1. trigonal ZrS₂ (0001)/orthorhombic Y₃Ge₅ (010) interface, fit 2: ML-r²SCAN+rVV10 (remark: this method failed a lab check) ideal work of separation 0.99 J/m2
2. tetragonal TaRu (101)/tetragonal CdSiAs₂ (110) interface: ML-r²SCAN+rVV10 (remark: this method failed a lab check) ideal work of separation 2.61 J/m2
3. orthorhombic YSi (001)/B1 NdTe (100) interface: ML-r²SCAN+rVV10 (remark: this method failed a lab check) ideal work of separation 1.15 J/m2
4. P42/mnm IrO2(101) on P42/mnm SnO2(100): ML-r²SCAN+rVV10 (remark: this method failed a lab check) ideal work of separation 2.84 J/m2